Machine-learning estimates for materials that may not exist (not first-principles results):

BP (space group F-43m), (110) surface; ML-RPBE; P adsorption energy (RPBE): -0.36 eV
La<sub>2</sub>CoAgN (space group P4/mmm), (001) surface; ML-DFT (r2SCAN); ΔE_H* (r2SCAN): -0.64 eV
Sc<sub>3</sub>Se<sub>4</sub> (space group I-43d), (310) surface; an ML model of the study of adsorption in HSE06+D4 (starting from r²SCAN's structures); E<sub>ads</sub> of OH (HSE06+D4): -2.22 eV
MnCo<sub>3</sub>Al<sub>2</sub> (space group P4/mmm), (110) surface; an ML model of the study of adsorption in HSE06 (starting from r²SCAN's structures); HSE06 ΔE<sub>ads</sub>(H): -0.93 eV
BeB<sub>2</sub>C<sub>2</sub> (space group Pnnm), (101) surface; ML-RPBE; C adsorption energy (RPBE): 3.18 eV
Rh<sub>3</sub>PtSn<sub>2</sub> (space group Pmc2<sub>1</sub>), (102) surface; ML-RPBE; N adsorption energy (RPBE): 0.37 eV
AuSnAsTe (space group R3m), (11-20) surface; an ML model of the study of adsorption in HSE06+D4 (starting from r²SCAN's structures); ΔE<sub>ads</sub> of H (HSE06-D4): -0.17 eV
TaZnGa<sub>4</sub>NiIr<sub>5</sub>Pt (space group P4mm), (104) surface; ML-RPBE; H adsorption energy (RPBE): -0.59 eV